Machine-learning estimates, not calculations

- ZrSiO4 (I41/amd), vacancy-mediated N diffusion, zircon-type, on O's site, paired with a vacancy of O, charge +3: ML-predicted r2SCAN activation energy for migration 2.1 eV